| compound | method | remark | ΔEv (first layer relative to the second layer) [eV] |
|---|---|---|---|
| interface of InP₀.₁₂₅As₀.₈₇₅ with Zn₀.₄₃₇₅Cd₀.₃₁₂₅Mg₀.₂₅S₀.₁₂₅Se₀.₈₇₅ (substrate: Zn₀.₅Cd₀.₅Se(001)) | ML-HSE06 + spin-orbit coupling | this method failed a lab check | 1.18 |
| interface of In₀.₃₁₂₅Ga₀.₆₈₇₅As₀.₃₇₅Sb₀.₆₂₅ with In₀.₁₈₇₅Al₀.₃₁₂₅Ga₀.₅Sb (substrate: InAs(110)) | ML-HSE06 + spin-orbit coupling | this method failed a lab check | -0.13 |
| Cd0.3125Mg0.6875S/GaAs0.875Sb0.125 on Zn0.125Mg0.875S(110) | ML-HSE06 + spin-orbit coupling | this method failed a lab check | -2.29 |
| Al0.0625Ga0.9375As0.1875Sb0.8125/Al0.625Ga0.375Sb on GaSb(001) | ML-HSE06 + spin-orbit coupling | this method failed a lab check | 0.22 |